Rough figures, taken from calculations and perturbed at random

## monoclinic HfO2, S on O's site next to interstitial F
approximate HSE06 results
remark: S_O–F_i(+6) can rearrange into a lower defect; S_O–F_i(+6) may not be converged; S_O–F_i can rearrange into a lower defect; the host may rearrange around S_O(+6); S_O(+6) may not be converged; the host may rearrange around F_i(0); F_i can rearrange into a lower defect
binding energy (attraction positive) for S_O(+6) + F_i(0) → S_O–F_i(+6): 2.25 eV

## α-Al2O3, carbon replacing an oxygen atom next to a hydrogen interstitial
approximate HSE06 results
remark: the host may rearrange around C_O–H_i(-3)
binding energy for C_O(-2) + H_i(-1) → C_O–H_i(-3): -0.26 eV